Estimates for ideal, clean interfaces

{"compound": "film of Mo3Ge(110) (Pm-3n) on LaPd3(110) (Pm-3m)", "method": "ML-estimated r²SCAN+rVV10", "ideal work of separation [J m⁻²]": 3.8}